Learned estimates of DFT results (not calculations):

formula	symmetry	theory	result
SrNbSbO6	P-31c	ML-r²SCAN	Debye temperature of the mean phonon frequency 694 K
Cu4AsTe8	F-43m	ML-r²SCAN	Young's modulus 32 GPa
praseodymium copper germanide (PrCu2Ge2)	I4/mmm	ML-r²SCAN	highest phonon frequency 258 cm-1
Ti4MoB3	P4/mmm	ML-r²SCAN	spin polarisation at Fermi level 3 %